Q: What does ML-r2SCAN with HSE06 band edges give for a substitutional Co impurity at the Li site in rhombohedral Li4Ta3NbO12 (R3, No. 146) (in the growth that favours it most) (remark: further charges may be stable)?
A: The formation energy with Fermi level in mid gap is -0.9 eV.

Task: estimate the ML-r2SCAN+rVV10 with HSE06 band edges result for a substitutional P impurity at the Se site in hexagonal tungsten diselenide (P6_3/mmc, No. 194) (in the growth that favours it most) (remark: further charges may be stable).
Answer: formation energy with Fermi level in mid gap 0.5 eV

Q: What does an ML model of the study of a defect (r2SCAN, against HSE06's band edges) give for a substitutional W impurity at the Co site in tetragonal ScTaCo2Sb2 (I-42d, No. 122) (remark: further charges may be stable)?
A: The defect's formation energy in mid-gap, under the growth that favours it is 2.6 eV.

Q: What does ML-r2SCAN+rVV10 with HSE06 band edges give for a substitutional Cl impurity at the Se site in monoclinic barium hexaselenohypodiphosphate (P2_1/c, No. 14) (in the growth that favours it most) (remark: further charges may be stable)?
A: The formation energy with Fermi level in mid gap is 1.3 eV.

Q: What does ML-r2SCAN+rVV10 with HSE06 band edges give for Al on Br's site in CsMo4Br11 (Pmma) (in the growth that favours it most) (remark: further charges may be stable)?
A: The formation energy with Fermi level in mid gap is 3.0 eV.

Task: estimate the ML-r2SCAN+rVV10 with HSE06 band edges result for Ca vacancy in LiCaSiPO5 (Cc) (in the growth that favours it most) (remark: further charges may be stable).
Answer: formation energy with Fermi level in mid gap 0.4 eV

Task: estimate the ML-r2SCAN with HSE06 band edges result for an O vacancy in andalusite (Al2SiO5) (in the growth that favours it most) (remark: further charges may be stable).
Answer: formation energy with Fermi level in mid gap 1.3 eV

Q: What does an ML model of the study of a defect (r2SCAN+rVV10, against HSE06's band edges) give for O vacancy in Ba2SiO4 (I4/mmm) (remark: further charges may be stable)?
A: The defect's formation energy in mid-gap, under the growth that favours it is -0.4 eV.

Task: estimate the ML-r2SCAN+rVV10 with HSE06 band edges result for interstitial Se in In4SnSe7 (Pc) (in the growth that favours it most) (remark: further charges may be stable).
Answer: formation energy with Fermi level in mid gap 1.0 eV

Task: estimate the ML-r2SCAN with HSE06 band edges result for a substitutional C impurity at the O site in monoclinic Ga4TiO8 (C2/m, No. 12) (in the growth that favours it most) (remark: further charges may be stable).
Answer: formation energy with Fermi level in mid gap 2.9 eV

Q: What does ML-r2SCAN with HSE06 band edges give for a substitutional Al impurity at the Mg site in tetragonal Mg3Zn12SiTe16 (I-4m2, No. 119) (in the growth that favours it most) (remark: further charges may be stable)?
A: The formation energy with Fermi level in mid gap is 0.3 eV.

Task: estimate the ML-r2SCAN+rVV10 with HSE06 band edges result for a substitutional Si impurity at the Al site in cubic In3AlAs4 (P-43m, No. 215) (in the growth that favours it most) (remark: further charges may be stable).
Answer: formation energy with Fermi level in mid gap 0.2 eV

Q: What does ML-r2SCAN with HSE06 band edges give for Mn on V's site in AlV3O9 (C2/c) (in the growth that favours it most) (remark: further charges may be stable)?
A: The formation energy with Fermi level in mid gap is 1.8 eV.

Q: What does an ML model of the study of a defect (r2SCAN, against HSE06's band edges) give for a substitutional Pd impurity at the Bi site in orthorhombic bismuth niobate (remark: further charges may be stable)?
A: The defect's formation energy in mid-gap, under the growth that favours it is 1.6 eV.

Task: estimate the ML-r2SCAN with HSE06 band edges result for the Be self-interstitial in trigonal BaBe2N2 (P-3m1, No. 164) (in the growth that favours it most) (remark: further charges may be stable).
Answer: formation energy with Fermi level in mid gap 0.8 eV

Task: estimate the ML-r2SCAN with HSE06 band edges result for a substitutional Cu impurity at the Mg site in cubic dimagnesium carbide (Fm-3m, No. 225) (in the growth that favours it most) (remark: further charges may be stable).
Answer: formation energy with Fermi level in mid gap 1.8 eV

Q: What does ML-r2SCAN with HSE06 band edges give for a substitutional Cl impurity at the S site in orthorhombic Ag2SnGeS4 (Pmn2_1, No. 31) (in the growth that favours it most) (remark: further charges may be stable)?
A: The formation energy with Fermi level in mid gap is 0.9 eV.

Task: estimate the ML-r2SCAN with HSE06 band edges result for Se on As's site in KCu4(AsO4)3 (C2/c) (in the growth that favours it most) (remark: further charges may be stable).
Answer: formation energy with Fermi level in mid gap 0.9 eV

Task: estimate the ML model of the study of a defect (r2SCAN, against HSE06's band edges) result for interstitial H in SrIrVO6 (C2) (remark: further charges may be stable).
Answer: defect's formation energy in mid-gap, under the growth that favours it 0.0 eV

Q: What does ML-r2SCAN with HSE06 band edges give for Mg on Ga's site in Cu2Ga2SeS3 (C2) (in the growth that favours it most) (remark: further charges may be stable)?
A: The formation energy with Fermi level in mid gap is 0.1 eV.

Task: estimate the ML-r2SCAN+rVV10 with HSE06 band edges result for a S vacancy in monoclinic PuSeS (P2_1/c, No. 14) (in the growth that favours it most) (remark: further charges may be stable).
Answer: formation energy with Fermi level in mid gap 0.8 eV

Task: estimate the ML-r2SCAN with HSE06 band edges result for a substitutional Cl impurity at the O site in monoclinic Al4SiO8 (C2/m, No. 12) (in the growth that favours it most) (remark: further charges may be stable).
Answer: formation energy with Fermi level in mid gap 2.0 eV

Q: What does an ML model of the study of a defect (r2SCAN, against HSE06's band edges) give for Co on Bi's site in Bi3ScO6 (R-3) (remark: further charges may be stable)?
A: The defect's formation energy in mid-gap, under the growth that favours it is 1.0 eV.

Task: estimate the ML-r2SCAN with HSE06 band edges result for a substitutional Si impurity at the As site in cubic InGa7As8 (F-43m, No. 216) (in the growth that favours it most) (remark: further charges may be stable).
Answer: formation energy with Fermi level in mid gap 0.4 eV